# Values estimated by a neural network (not first-principles results)

| formula | symmetry | case | theory | remark | result |
|---|---|---|---|---|---|
| La2Zn5GeSb6 | C2/m, monoclinic | - | ML-r2SCAN+rVV10 | - | vibrational free energy (200 K) -14.6 meV/atom |
| Sr3P14 | P21/c | Se on P's site, in the growth that favours it most | ML-r2SCAN with HSE06 band edges | further charges may be stable | formation energy with Fermi level at valence band top (charge +1) 0.51 eV |
| Ni2PSi3 | R-3m, rhombohedral | - | ML-r²SCAN | - | net moment 0.000 μB/atom |
| Li2Ca3MgAl | P-3m1, trigonal | - | ML-r²SCAN | - | reflectance (550 nm) 62.0 % |